Estimates, from a fitted model

For each compound: ML-estimated band gap [eV]; ML-estimated room-temperature thermal conductivity [W/(m K)]; ML-estimated heat of formation [eV/atom]; ML-estimated bulk modulus [GPa]
La10Dy9Se27 = 1.54 1.1 -2.19 68
LiPbAs5O9 = 3.33 1.2 -1.46 38
Na2Hg3S4 = 2.28 0.65 -0.59 30
Cu3As0.79Sb0.21S4 = 1.21 2.7 -0.24 78
Bi4Ga2Pb4S13 = 1.30 0.54 -0.50 38
SrSc2Sb2Te7 = 0.49 0.73 -0.91 36
BaGa6TeSe11 = 2.27 0.63 -0.90 35
CoFeO3 = 1.49 11 -1.52 220